At the ML-DFT-r2SCAN level, Sr$_{2}$TiPdRh (Immm, orthorhombic) shows a bulk modulus of 51.4 GPa.

According to ML-DFT-r2SCAN, FeS$_{2}$F$_{5}$ (P1, triclinic) has a bulk modulus of 13.5 GPa.

At the ML-DFT-r2SCAN level, UOs2BC (Cmcm) shows a bulk modulus of 267 GPa.

At the ML-r2SCAN+U level, Ni$_{2}$CO$_{4}$ (Fd-3m, cubic) shows a bulk modulus of 196 GPa.